Predictions of a model fitted to DFT for materials that may not exist

We ran ML-r2SCAN on LaGaSiSb2O9 (Pna21, #33) and found that its static dielectric constant ε0 is 15.9.
When palladium in rhodium at 800 K is calculated with ML-r2SCAN, the Gibbs free energy of grain boundary segregation is -0.24 eV.